A fitted model's guesses for real and hypothetical materials (not simulated directly).

| crystal | symmetry | system | theory | remark | result |
|---|---|---|---|---|---|
| Y₃NbO₇ | No. 2 | - | ML-r2SCAN meta-GGA | - | bulk modulus 159 GPa |
| Ba₂Ca₃Sn₃Pb₄S₁₂ | No. 10 | - | ML-r²SCAN+rVV10 | - | electron effective mass 0.29 m_e |
| amorphous Zr59Cu41 oxide | - | - | ML-r²SCAN+rVV10 | a learned potential made the glass | Young's modulus 119 GPa |
| PbTiO3/CaHf0.25Sn0.75O3 on LSAT(001) | - | - | an ML model of a dielectric-dependent hybrid+SOC | this method failed a lab check | electron barrier from the first layer into the second 1.75 eV |
| Sn₂Se₃S(010) surface | No. 2 | from the bulk band edges | ML-HSE06 hybrid DFT | - | ionization potential 6.68 eV |
| Sr₅(PO₄)₃Cl | No. 160 | - | ML-r2SCAN meta-GGA | - | electron effective mass 0.49 m_e |
| Mg₄CuNi₃Sb₄(001) surface | No. 120 | - | ML-r²SCAN+rVV10 | - | surface energy 1.25 J/m2 |
| Rb2KInBr4 | R3c | (20-25) surface | ML-r²SCAN+rVV10 | - | surface energy 0.22 J/m2 |
| Mg₂CrNbN₄ | No. 10 | neutral vacant Cr site (VCr), Cr-rich | ML-r2SCAN meta-GGA | - | formation energy 5.51 eV |
| IrY on amorphous HfO2 | - | - | ML-r2SCAN meta-GGA | a learned potential made the glass; this method failed a lab check | effective work function 3.45 eV |
| amorphous S-Ge-Ga (12 at.% Ge and 7 at.% Ga, balance S) | - | - | an ML model of a learned potential | - | density 2.33 g/cm³ |
| In₃O₃N | No. 166 | temperature: 300 | ML-r2SCAN meta-GGA | - | mean lattice thermal conductivity with one isotope of each element at 300 K by the Boltzmann equation in r2SCAN 18.4 W/(m K) |
| Ni7Zn | Fm-3m | - | ML-r2SCAN meta-GGA | - | bulk modulus 204 GPa |
| Cs₆H₄S | No. 4 | at 300 K | ML-r²SCAN+rVV10 | - | isotopically pure lattice thermal conductivity 0.57 W/(m K) |
| BaSrCeTiO₆(112) surface | No. 2 | - | ML-r²SCAN+rVV10 | - | ionization potential 5.96 eV |
| a-Si–Mg–Ta–O–N (17.8 at.% Si, 15 at.% Mg, 6.7 at.% Ta, 46.6 at.% O and 13.9 at.% N) | - | - | an ML model of a learned potential | - | density 3.93 g/cm³ |